Surrogate-model predictions

We ran ML-r2SCAN on the -2 state of interstitial N atoms in 3C-SiC and found that its hopping barrier for long-range diffusion is 2.2 eV.